{"compound": "RhTe (10-10) on a NiSb (10-10) substrate", "method": "ML-r2SCAN+rVV10", "remark": "this method failed a lab check", "work of separation [J/m2]": 1.05}
{"compound": "Ia-3 Dy2O3(110) on Pnma Ca2SiO4(010), fit 2", "method": "ML-r2SCAN+rVV10", "remark": "this method failed a lab check", "work of separation [J/m2]": 1.90}
{"compound": "CuAu (001) on a BiS2 (10-1) substrate", "method": "ML-r2SCAN+rVV10", "remark": "this method failed a lab check", "work of separation [J/m2]": 2.20}
{"compound": "P4/mmm MnPt(101) on Fm-3m Cu(100), fit 4", "method": "ML-r2SCAN+rVV10", "remark": "this method failed a lab check", "work of separation [J/m2]": 3.38}
{"compound": "P63/mmc PtSb(10-11) on P63/mmc Mg(10-10)", "method": "ML-r2SCAN+rVV10", "remark": "this method failed a lab check", "work of separation [J/m2]": 2.34}
{"compound": "I-42d SiO2(100) on P63/mcm Ti5Si3(10-10)", "method": "ML-r2SCAN+rVV10", "remark": "this method failed a lab check", "work of separation [J/m2]": 3.35}
{"compound": "bcc W (110) on a FeSi (110) substrate", "method": "ML-r2SCAN+rVV10", "remark": "this method failed a lab check", "work of separation [J/m2]": 5.19}
{"compound": "Ag3Sn (100) on a Pd13Te3 (111) substrate", "method": "ML-r2SCAN+rVV10", "remark": "this method failed a lab check", "work of separation [J/m2]": 2.64}
{"compound": "HoRh (110) on a cubic CdSe (110) substrate", "method": "ML-r2SCAN+rVV10", "remark": "this method failed a lab check", "work of separation [J/m2]": 1.71}
{"compound": "BeSe (110) on a BaS (100) substrate, coincidence cell 2", "method": "ML-r2SCAN+rVV10", "remark": "this method failed a lab check", "work of separation [J/m2]": 0.34}
{"compound": "Fe (110) on a Nb3Si (100) substrate", "method": "ML-r2SCAN+rVV10", "remark": "this method failed a lab check", "work of separation [J/m2]": 4.20}
{"compound": "Mg (0001) on a Sm2O2S (01-11) substrate", "method": "ML-r2SCAN+rVV10", "remark": "this method failed a lab check", "work of separation [J/m2]": 0.64}
{"compound": "Au (100) on a GeAsSe (001) substrate", "method": "ML-r2SCAN+rVV10", "remark": "this method failed a lab check", "work of separation [J/m2]": 0.71}
{"compound": "Ca2Si (100) on a LiF (100) substrate", "method": "ML-r2SCAN+rVV10", "remark": "this method failed a lab check", "work of separation [J/m2]": 0.33}
{"compound": "BaF2 (111) on a Ca3PN (110) substrate", "method": "ML-r2SCAN+rVV10", "remark": "this method failed a lab check", "work of separation [J/m2]": 0.54}
{"compound": "MgAu (100) on a Lu2O2Te (01-11) (P-3m1) substrate", "method": "ML-r2SCAN+rVV10", "remark": "this method failed a lab check", "work of separation [J/m2]": 1.03}
{"compound": "Bi12GeO20 (100) on an Al4CO4 (010) substrate", "method": "ML-r2SCAN+rVV10", "remark": "this method failed a lab check", "work of separation [J/m2]": 1.31}
{"compound": "P4/nmm PrOBr(001) on P-43m Cu3TaSe4(110), fit 3", "method": "ML-r2SCAN+rVV10", "remark": "this method failed a lab check", "work of separation [J/m2]": 0.37}
{"compound": "PdCoO2 (01-12) on a LaSb5O12 (10-14) substrate", "method": "ML-r2SCAN+rVV10", "remark": "this method failed a lab check", "work of separation [J/m2]": 1.12}
{"compound": "orthorhombic BaTiO3 (100) on a Ba2SnO4 (001) substrate", "method": "ML-r2SCAN+rVV10", "remark": "this method failed a lab check", "work of separation [J/m2]": 2.79}
{"compound": "P-421m BaS3(100) on I4/mmm Rb2HgO2(101)", "method": "ML-r2SCAN+rVV10", "remark": "this method failed a lab check", "work of separation [J/m2]": 0.28}
{"compound": "Fm-3m NaCl(100) on F-43m AlAs(110)", "method": "ML-r2SCAN+rVV10", "remark": "this method failed a lab check", "work of separation [J/m2]": 0.27}
{"compound": "I4/mcm Ta2B(211) on P-6m2 ZrTe(10-10)", "method": "ML-r2SCAN+rVV10", "remark": "this method failed a lab check", "work of separation [J/m2]": 1.84}
{"compound": "Ca2ZnN2 (001) on an AgAlS2 (110) substrate", "method": "ML-r2SCAN+rVV10", "remark": "this method failed a lab check", "work of separation [J/m2]": 0.98}
{"compound": "PbS (100) on an AgCu2PS4 (010) substrate", "method": "ML-r2SCAN+rVV10", "remark": "this method failed a lab check", "work of separation [J/m2]": 0.42}
{"compound": "Cu2GeS3 (010) on a BaMg2Bi2 (0001) substrate", "method": "ML-r2SCAN+rVV10", "remark": "this method failed a lab check", "work of separation [J/m2]": 0.79}
{"compound": "BaTe (100) on a CaCO3 (10-14) substrate, coincidence cell 3", "method": "ML-r2SCAN+rVV10", "remark": "this method failed a lab check", "work of separation [J/m2]": 0.54}
{"compound": "R-3m Sb2Te2Se(0001) on Pm-3m TiRe(100)", "method": "ML-r2SCAN+rVV10", "remark": "this method failed a lab check", "work of separation [J/m2]": 2.82}
{"compound": "AgInTe2 (001) on a MgO (100) substrate", "method": "ML-r2SCAN+rVV10", "remark": "this method failed a lab check", "work of separation [J/m2]": 0.25}
{"compound": "FeAs2 (001) on a VP (10-10) substrate", "method": "ML-r2SCAN+rVV10", "remark": "this method failed a lab check", "work of separation [J/m2]": 2.41}
{"compound": "Se (10-10) on an InAs (110) substrate", "method": "ML-r2SCAN+rVV10", "remark": "this method failed a lab check", "work of separation [J/m2]": 0.37}
{"compound": "V8N (100) on a K2SnCl6 (111) substrate, coincidence cell 3", "method": "ML-r2SCAN+rVV10", "remark": "this method failed a lab check", "work of separation [J/m2]": 2.14}